Approximate values from a learned model for materials that may not exist (not first-principles results)

film of crystalline Ta3MoN4 on amorphous Al2O3 by ML-r²SCAN (remark: a learned potential made the glass; this method failed a lab check) → effective metal work function 5.09 eV
film of crystalline Ni3Ti on amorphous Al2O3, with 4.5 interfacial O atoms per nm² by ML-r²SCAN (remark: a learned potential made the glass; this method failed a lab check) → effective metal work function 4.59 eV
film of AlNb on amorphous HfSiO4, with 4.5 interfacial O atoms per nm² by ML-r²SCAN (remark: a learned potential made the glass; this method failed a lab check) → effective metal work function 4.18 eV
film of crystalline Ta3WN4 on amorphous SiO2 by ML-r²SCAN (remark: a learned potential made the glass; this method failed a lab check) → effective metal work function 4.92 eV
film of crystalline Nb3Al on amorphous HfO2 by ML-r²SCAN (remark: a learned potential made the glass; this method failed a lab check) → effective metal work function 3.76 eV
film of Ni3Si on amorphous Al2O3 by ML-r²SCAN (remark: a learned potential made the glass; this method failed a lab check) → effective metal work function 4.35 eV
film of Tc3Rh on amorphous SiO2 by ML-r²SCAN (remark: a learned potential made the glass; this method failed a lab check) → effective metal work function 4.31 eV
PbSi3 on amorphous Al2O3 by ML-r²SCAN (remark: a learned potential made the glass; this method failed a lab check) → effective metal work function 4.26 eV
film of crystalline W3Ni on amorphous HfO2, with 7 interfacial O atoms per nm² by ML-r²SCAN (remark: a learned potential made the glass; this method failed a lab check) → effective metal work function 4.52 eV
Co3Os on amorphous Al2O3 by ML-r²SCAN (remark: a learned potential made the glass; this method failed a lab check) → effective metal work function 4.46 eV
film of Ti3Ga on amorphous HfO2 by ML-r²SCAN (remark: a learned potential made the glass; this method failed a lab check) → effective metal work function 3.60 eV
film of crystalline Sc on amorphous ZrO2 by ML-r²SCAN (remark: a learned potential made the glass; this method failed a lab check) → effective metal work function 3.49 eV
film of crystalline Ni3Tc on amorphous HfO2, with 2 interfacial O atoms per nm² by ML-r²SCAN (remark: a learned potential made the glass; this method failed a lab check) → effective metal work function 4.79 eV
film of crystalline Hf3Nb on amorphous Al2O3 by ML-r²SCAN (remark: a learned potential made the glass; this method failed a lab check) → effective metal work function 3.65 eV
film of crystalline MoSc on amorphous HfO2 by ML-r²SCAN (remark: a learned potential made the glass; this method failed a lab check) → effective metal work function 3.46 eV
film of crystalline Ta3Pt on amorphous ZrO2, with 4.5 interfacial O atoms per nm² by ML-r²SCAN (remark: a learned potential made the glass; this method failed a lab check) → effective metal work function 3.92 eV
film of Sr3Cd on amorphous Al2O3 by ML-r²SCAN (remark: a learned potential made the glass; this method failed a lab check) → effective metal work function 3.25 eV
Sn3Pb on amorphous HfO2 by ML-r²SCAN (remark: a learned potential made the glass; this method failed a lab check) → effective metal work function 4.22 eV
film of AuZr on amorphous HfSiO4 by ML-r²SCAN (remark: a learned potential made the glass; this method failed a lab check) → effective metal work function 3.99 eV
film of Cr3Al on amorphous HfSiO4 by ML-r²SCAN (remark: a learned potential made the glass; this method failed a lab check) → effective metal work function 4.08 eV
film of crystalline Zr3Pt on amorphous HfSiO4 by ML-r²SCAN (remark: a learned potential made the glass; this method failed a lab check) → effective metal work function 3.93 eV
film of crystalline SiAlN2 on amorphous Al2O3 by ML-r²SCAN (remark: a learned potential made the glass; this method failed a lab check) → effective metal work function 3.74 eV
film of crystalline Zr3WN4 on amorphous Al2O3 by ML-r²SCAN (remark: a learned potential made the glass; this method failed a lab check) → effective metal work function 4.51 eV
film of Ta3Be on amorphous Al2O3 by ML-r²SCAN (remark: a learned potential made the glass; this method failed a lab check) → effective metal work function 3.89 eV